Crystal	Space group	System	Functional	Remark	Result
amorphous Sn42Ge41In17 oxide	-	-	ML-r2SCAN+rVV10	a learned potential made the glass	formation energy -1.72 eV/atom
LaLuZrAl	F-43m	-	ML-r2SCAN	-	bulk modulus 61 GPa
Nb3In6Bi6Pd3S25	P-31c	-	ML-r2SCAN+rVV10	-	bulk modulus 50.3 GPa
tetragonal BaIrSn3	I4mm, no. 107	-	ML-r2SCAN	-	plasma frequency 3.70 eV
tetragonal ThFe2GeSi	I4mm, no. 107	-	ML-r2SCAN	-	energy of formation -0.49 eV per atom
CON2S2	C2/c	(11-1) surface	ML-r2SCAN	-	ionization potential 6.65 eV
tetragonal La5SbRh2O8	I4/mmm, no. 139	-	ML-HSE06	-	estimated band gap 0.00 eV
MgAu/CdSe(000-1) stack	-	-	ML-r2SCAN	-	interface energy -0.02 J/m²